Estimated by a model fitted to DFT

monoclinic HfO2 (space group P21/c), extra, interstitial manganese atom beside a Cu_i interstitial / ML-estimated HSE06 (remark: shallow levels aren't counted) / ε(+5/+4) above the valence band maximum: 1.49 eV
wurtzite GaN, Hf replacing a Ga atom paired with a Cl_i interstitial / ML-predicted HSE06 (remark: shallow levels aren't counted) / transition level above valence band (+2/+1): 1.8 eV